Estimated by a model fitted to DFT

{"compound": "Fd-3m LaMg2(100) on Fm-3m NbC(100)", "method": "ML-r2SCAN+rVV10", "W_sep [J m-2]": 2.08}
{"compound": "SrCaSi(101)/lanthanum copper oxysulfide (101)", "method": "ML-r2SCAN+rVV10", "W_sep [J m-2]": 1.23}
{"compound": "platinum(100)/Ag2BaSnSe4(010)", "method": "ML-r2SCAN+rVV10", "remark": "this method failed a lab check: work of separation", "W_sep [J m-2]": 2.1}
{"compound": "osmium(0001)/calcium magnesium nitride (0001)", "method": "ML-r2SCAN+rVV10", "remark": "this method failed a lab check: work of separation", "W_sep [J m-2]": 1.59}
{"compound": "lead zirconate (100)/tin(IV) fluoride (001)", "method": "ML-r2SCAN+rVV10", "W_sep [J m-2]": 0.56}
{"compound": "P-4m2 InGaP2(100) [zincblende (110)] on Pnnm FeSe2(101)", "method": "ML-r2SCAN+rVV10", "W_sep [J m-2]": 0.88}
{"compound": "SrMg2Sb2(0001)/sodium hydride (100)", "method": "ML-r2SCAN+rVV10", "W_sep [J m-2]": 0.56}
{"compound": "Sr2SnS4(010)/arsenic trisulfide (010)", "method": "ML-r2SCAN+rVV10", "W_sep [J m-2]": 0.38}
{"compound": "Pm-3m ZrRh3(111) on R-3m Ba3V2O8(0001)", "method": "ML-r2SCAN+rVV10", "remark": "this method failed a lab check: work of separation", "W_sep [J m-2]": 1.17}
{"compound": "NaScO2(0001)/Pb2OClF(001)", "method": "ML-r2SCAN+rVV10", "W_sep [J m-2]": 0.53}
{"compound": "C2/m TaSb2(20-1) on Im-3m Mo(110)", "method": "ML-r2SCAN+rVV10", "W_sep [J m-2]": 2.93}
{"compound": "NdHg(111)/Mo2GaC(0001)", "method": "ML-r2SCAN+rVV10", "W_sep [J m-2]": 3.38}
{"compound": "tantalum phosphide (103)/gallium(100)", "method": "ML-r2SCAN+rVV10", "W_sep [J m-2]": 1.48}
{"compound": "CaAg(001)/silicon(100)", "method": "ML-r2SCAN+rVV10", "remark": "this method failed a lab check: work of separation", "W_sep [J m-2]": 2.31}
{"compound": "tantalum nitride (10-10) [P-6m2]/Gd3GaO6(110)", "method": "ML-r2SCAN+rVV10", "remark": "this method failed a lab check: work of separation", "W_sep [J m-2]": 1.1}
{"compound": "P21/m HfTe3(001) on P-4m2 AlInP2(112) [zincblende (110)]", "method": "ML-r2SCAN+rVV10", "remark": "this method failed a lab check: work of separation", "W_sep [J m-2]": 0.45}
{"compound": "titanium monosilicide (210)/Hf2Te(100)", "method": "ML-r2SCAN+rVV10", "W_sep [J m-2]": 1.91}
{"compound": "Pbcn AlTaO4(001) on Pnma SnSe(100)", "method": "ML-r2SCAN+rVV10", "W_sep [J m-2]": 0.35}
{"compound": "titanium monoxide (20-1)/Cu2CdSnTe4(001)", "method": "ML-r2SCAN+rVV10", "remark": "this method failed a lab check: work of separation", "W_sep [J m-2]": 1.77}
{"compound": "NbIr3(100)/hexagonal molybdenum disulfide (0001)", "method": "ML-r2SCAN+rVV10", "remark": "this method failed a lab check: work of separation", "W_sep [J m-2]": 1.91}
{"compound": "vanadium dihydride (111)/RbTbS2(0001)", "method": "ML-r2SCAN+rVV10", "remark": "this method failed a lab check: work of separation", "W_sep [J m-2]": 0.23}
{"compound": "fcc cobalt(110)/KPrS2(10-14)", "method": "ML-r2SCAN+rVV10", "remark": "this method failed a lab check: work of separation", "W_sep [J m-2]": 1.31}
{"compound": "Al3Sc(111)/lithium phosphate (010)", "method": "ML-r2SCAN+rVV10", "remark": "this method failed a lab check: a work of adhesion's change between two substrates", "W_sep [J m-2]": 0.91}
{"compound": "gallium(111)/Zr2InN(0001)", "method": "ML-r2SCAN+rVV10", "W_sep [J m-2]": 3.51}
{"compound": "C2/m Ni3Sn4(20-1) on I4/mmm Pt2Si(101)", "method": "ML-r2SCAN+rVV10", "W_sep [J m-2]": 2.38}
{"compound": "actinium dihydride (110)/Nb3S4(10-10)", "method": "ML-r2SCAN+rVV10", "W_sep [J m-2]": 1.4}
{"compound": "magnesium(0001)/Ti-terminated lead titanate (100)", "method": "ML-r2SCAN+rVV10", "remark": "this method failed a lab check: a work of adhesion's change between two substrates", "W_sep [J m-2]": 1.35}
{"compound": "Ti5Te4(110)/Ba3GeO(010)", "method": "ML-r2SCAN+rVV10", "remark": "this method failed a lab check: work of separation", "W_sep [J m-2]": 0.96}
{"compound": "SrMg(100)/yttrium fluorosulfide (0001)", "method": "ML-r2SCAN+rVV10", "remark": "this method failed a lab check: work of separation", "W_sep [J m-2]": 1.25}
{"compound": "sodium pentasulfide (110)/gallium arsenide (100)", "method": "ML-r2SCAN+rVV10", "W_sep [J m-2]": 0.66}
{"compound": "TiAlN2(001) [rock salt (100)]/niobium gallium carbide (10-10)", "method": "ML-r2SCAN+rVV10", "W_sep [J m-2]": 1.94}
{"compound": "cubic cadmium sulfide (110)/Ca3SnO(110)", "method": "ML-r2SCAN+rVV10", "W_sep [J m-2]": 1.28}